These calculated values have been blurred a little, so none is exact.

Estimated segregation energy (from the interior of Si) for Sb in place of Ge or Si at the interface of Si0.75Ge0.25 on Si(110) (1.19×10¹⁴ per cm²) (remark: the alloy is an ordered stand-in) (approximate HSE06): about 0.0 eV.
Result for gallium substituted for germanium or silicon at the interface of Ge grown on Si(001) (0.84×10¹⁴ atoms/cm²), approximate r2SCAN level, segregation energy (from the interior of Si): about -0.43 eV.
The value we adopt for the approximate HSE06 segregation energy (from the interior of In0.5Ga0.5P) of Zn in place of Al, Ga or In at the interface of In0.5Al0.5P on In0.5Ga0.5P(001) (1.55×10¹⁴ per cm²) is about 0.03 eV.
Approximate r2SCAN segregation energy (from the interior of Si0.5Ge0.5) for Pb_Ge or Pb_Si at the Si0.5Ge0.5/Ge(001) heterointerface (1.55×10¹⁴ atoms/cm²) (remark: the alloy is an ordered stand-in): about -0.09 eV.
Turning to substitutional Te on the N site at the Al0.25Ga0.75N/GaN(0001) interface (2.85×10¹⁴ atoms/cm²), the approximate r2SCAN segregation energy (from the interior of GaN) amounts to 0.00 eV.
For reference, the approximate r2SCAN segregation energy (from the interior of GaAs) for Cu_i at the In0.5Ga0.5P/GaAs(001) heterointerface (1.56×10¹⁴ atoms/cm²) is -0.18 eV.
For a system consisting of Al in place of Ga or In at the interface of In0.25Ga0.75As on GaAs(001) (0.78×10¹⁴ per cm²), the approximate r2SCAN segregation energy (from the interior of In0.25Ga0.75As) is 0.06 eV.
The segregation energy (from the interior of GaN) obtained with approximate r2SCAN for Cl_i at the Al0.25Ga0.75N/GaN(0001) heterointerface (2.85×10¹⁴ atoms/cm²) (remark: a nearly equal site gives another shift) is 0.0 eV.
The approximate HSE06 prediction for the segregation energy (from the interior of Si) of bismuth occupying the silicon site at the interface of GaP grown on (001)-oriented silicon (1.69×10¹⁴ atoms/cm²) is 0.04 eV.
Approximate HSE06 puts the segregation energy (from the interior of GaN) for the Sc-for-Ga or Sc-for-In substitution at the heterointerface of In0.25Ga0.75N on (0001)-oriented GaN (2.85×10¹⁴ atoms/cm²) (remark: a nearly equal site gives another shift) at about -0.04 eV.
If you need the segregation energy (from the interior of Ge) for tin substituted for germanium or silicon at the interface of Ge grown on Si(001) (1.69×10¹⁴ atoms/cm²), approximate r2SCAN gives -0.05 eV.
Using approximate r2SCAN, we find that the segregation energy (from the interior of In0.25Ga0.75As) for substitutional Se on the As site at the In0.25Ga0.75As/GaAs(001) interface (0.78×10¹⁴ atoms/cm²) is about 0.02 eV.
Approximate r2SCAN | N in place of As at the interface of Al0.25Ga0.75As on GaAs(001) (1.56×10¹⁴ per cm²) | segregation energy (from the interior of GaAs) | -0.34 eV
Approximate HSE06 | substitutional C on the Sb site at the InAs/GaSb(001) interface (1.33×10¹⁴ atoms/cm²) | segregation energy (from the interior of GaSb) | -0.13 eV
For reference, the approximate HSE06 segregation energy (from the interior of Si) for interfacial Cu_i in Si0.5Ge0.5/Si(111) (1.95×10¹⁴ atoms/cm²) (remark: another sort of site lies lower; the alloy is an ordered stand-in) is -0.01 eV.
